Output of a DFT surrogate for materials that may not exist.

With ML-HSE06 + spin-orbit coupling, we obtain for the junction between Ga₀.₃₁₂₅In₀.₆₈₇₅As and In₀.₁₂₅Al₀.₈₇₅As₀.₈₁₂₅P₀.₁₈₇₅, pseudomorphic on InP(001) (remark: this method failed a lab check) a hole barrier from the first layer into the second of 0.42 eV.

With ML-r²SCAN and r²SCAN+rVV10, we obtain for Ag2GaAlTe4 (I-4) an electronic permittivity of 8.7.

With ML-r²SCAN+rVV10, we obtain for amorphous Si82Zr18 oxynitride with 25% N (remark: a learned potential made the glass) a formation energy of -2.52 eV/atom.

With ML-r²SCAN+rVV10, we obtain for the (0 1 0) TaNb₁₃VGa₂₈Ir₃₅ surface (Pm) a surface energy of 2.29 J/m².

Calculations on C₉H₃FNi₂O₆ (C2/c) with ML-r²SCAN+rVV10 yield a mean electron mass of 9.6 electron masses.

Calculations on Pb and Ac on each other's sites in Pb₂Ac₂O₇ (P2₁) (charge: 0) with ML-r2SCAN yield an energy to exchange two nearby atoms of 1.48 eV.

With ML-r²SCAN+rVV10, we obtain for tetragonal HfO₂(100)/cubic BaO(100) (remark: this method failed a lab check) a work of separation of 1.45 J/m².

Calculations on Mg₂SnGeF₁₂ (Cm) with ML-r²SCAN+U and HSE06 yield a static permittivity of 5.03.

Calculations on chalcopyrite MgSiSb₂ with ML-r²SCAN+rVV10 yield a mean lattice thermal conductivity with one isotope of each element at 300 K by the Boltzmann equation in r2SCAN of 11.5 W/(m K).

With ML-r2SCAN, we obtain for Sc6Cu2Tl (Immm) an energy of formation of -0.23 eV per atom.

Calculations on BaAs₃Ag₂ (P6/mmm) with ML-r2SCAN yield a plasma frequency of 4.30 eV.

Calculations on Ru₂NiSi (F4̄3m) with ML-r2SCAN yield a bulk modulus of 267 GPa.

Calculations on monoclinic Pt₆Si₅(001)/cubic PbS(100) with ML-r²SCAN+rVV10 with HSE06 band edges (remark: this method failed a lab check) yield an electron barrier of -0.07 eV.

Calculations on VIn₃Sb₄ (P4̄3m) with ML-r²SCAN+rVV10 yield a predicted band gap of 0.10 eV.

Calculations on a neutral Sr monovacancy (V_{Sr}) in CaSr₇Li₂Si₆As₄ (R3m) (Sr-rich) with ML-r2SCAN yield a defect formation energy of 3.46 eV.

With ML-r2SCAN, we obtain for HfZr₂C₂Te (P6₃/mmc) a mean linear thermal expansion at 300 K of 7.2 ppm/K.

With ML-r2SCAN, we obtain for a neutral Ni vacancy in WNi9Sn2 (Fmmm) (Ni-rich) a defect formation energy of 0.79 eV.

Calculations on Os(0001) on a B-terminated aluminium diboride-structured HfB₂(0001) substrate with ML-r²SCAN+rVV10 (remark: this method failed a lab check) yield a work of separation of 5.27 J/m².

Calculations on the Ni₃Al/ZnO(101̄0) metal-semiconductor junction with ML-r2SCAN yield an interface energy of 0.84 J/m².

With ML-HSE06, we obtain for Ca₂PbF₆ (P6̄) an electronic permittivity of 2.65.

With an ML model of a learned potential, we obtain for amorphous Sb-Si (17 at.% Si, balance Sb) a density of 5.36 g/cm³.

With ML-r²SCAN+rVV10 with HSE06 band edges, we obtain for hexagonal Sc₅Ge₃(101̄1)/orthorhombic GdGaO₃(100) (remark: this method failed a lab check; 4f levels left out) an electron barrier of 1.63 eV.

Calculations on a dilute V solute in Mo with ML-r2SCAN yield a heat of solution from its element of -0.51 eV.

With ML-r²SCAN+U and HSE06, we obtain for Ac₄Al₃FeNi₈O₂₀ (P1̄) an electronic permittivity of 4.35.

With an ML model of a learned potential, we obtain for amorphous Te-As-Sb (15 at.% As and 11 at.% Sb, balance Te) a density of 5.83 g/cm³.

With ML-r2SCAN, we obtain for the (112̄0) Bi₂Te₃ surface (R3̄c) an ionization potential of 5.13 eV.

Calculations on the (0 0 1) AgMg₂NiN₂ surface (P4₂/mnm) with ML-r2SCAN yield a surface energy of 1.13 J/m².

Calculations on the orthorhombic Sr₂In₂O₅(100)/cubic Si(110) heterojunction, lattice match 3 with ML-r²SCAN+rVV10 with HSE06 band edges yield a valence offset (film less substrate) of -1.14 eV.

Calculations on C₈H₁₂N₆O₃ (P1̄) with ML-r²SCAN and r²SCAN+rVV10 yield a static permittivity of 4.16.

With ML-r2SCAN, we obtain for the (0 0 1) Sr₂MgAlN₃ surface (P2₁2₁2₁) (from the bulk band edges) an ionization potential of 2.59 eV.

Calculations on amorphous In-Te-Se-Sb (32 at.% Te, 28 at.% Se and 6 at.% Sb, balance In) with ML-r2SCAN (remark: a learned potential made the glass) yield a static dielectric constant of 22.5.

With ML-r²SCAN+rVV10 with HSE06 band edges, we obtain for P-site Te (Te_{P}) in Rb₂SiP₂ (Ibam) (remark: further charges may be stable) a transition level above valence band (+1/0) of 1.39 eV.